At the ML-r²SCAN shifted to the HSE06 gap level, Al4Ga2Se15Sr6 in #15 shows a long-wavelength refractive index of 2.31. At the ML-r²SCAN shifted to the HSE06 gap + SOC level, Br3Cs2HgI in #2 shows a long-wavelength refractive index of 1.86. According to ML-r²SCAN shifted to the HSE06 gap, As4Cu3O14Zn in #1 has a long-wavelength refractive index of 1.83. At the ML-r²SCAN+U shifted to the HSE06 gap level, F5Fr2MoO in #107 shows a long-wavelength refractive index of 1.61. According to ML-r²SCAN+U shifted to the HSE06 gap, CaGa2Te2O2 in Fd-3m has a long-wavelength refractive index of 2.61. At the ML-r²SCAN+rVV10 shifted to the HSE06 gap level, CsCSbI6 in P312 shows a long-wavelength refractive index of 2.24. According to ML-r²SCAN+rVV10 shifted to the HSE06 gap, C5H18B9O in #2 has a long-wavelength refractive index of 1.68. According to ML-r²SCAN+rVV10 shifted to the HSE06 gap, Ag2GeK2Se4 in #13 has a long-wavelength refractive index of 2.42. According to ML-r²SCAN+U shifted to the HSE06 gap, CsKWF6 in P-31c has a long-wavelength refractive index of 1.460. According to ML-r²SCAN shifted to the HSE06 gap, Ca2MgP2 in #36 has a long-wavelength refractive index of 2.66. According to ML-r²SCAN+U+rVV10 shifted to the HSE06 gap, Br8CrLi5 in #65 has a long-wavelength refractive index of 1.90. According to ML-r²SCAN+rVV10 shifted to the HSE06 gap, S24Sb12ScY3 in #1 has a long-wavelength refractive index of 3.05.